Machine-learning estimates, not calculations

According to ML-estimated DFT (r2SCAN), Mnᵢ migration in corundum aluminium oxide (q = 0) has a migration barrier of 2.43 eV.
According to ML-DFT (r2SCAN), Hfᵢ migration in zinc blende gallium(III) antimonide (q = +1) has a migration barrier of 1.55 eV.
At the ML-predicted DFT (r2SCAN) level, Ar migration by the interstitial mechanism in YOF (R-3m) (rhombohedral, charge 0) shows a migration barrier of 1.27 eV.
According to ML-predicted DFT (r2SCAN), Hfᵢ migration in zinc blende ZnS (q = +3) has a migration barrier of 1.39 eV.